Estimates, from a fitted model

Columns: ML-estimated highest optical mode frequency [cm⁻¹]; ML-estimated heat of formation [eV/atom]
Fe0.8676V0.0754O, 572, -1.57
Mn(ClO3)2, 1129, -0.40
As3IO4, 766, -1.13
TbAsS4, 441, -1.02
AlAgH8O7, 3159, -1.25
Eu0.04Er0.96H3O3, 3551, -2.12
Ca2MgTeO6 (Fm-3m), 786, -2.66
Na2TeMo2O9, 946, -1.90
CaSn(GeO3)3, 916, -2.20
NaAgH2 (I-4), 1758, -0.02
Y3Cr4As3S18, 434, -0.99
Fe0.29B0.71CO3, 1922, -1.79
MnHgF3, 413, -2.26
La3GeBr3, 193, -1.76
DyOF (dysprosium oxide fluoride), 509, -4.22
PN, 961, -0.02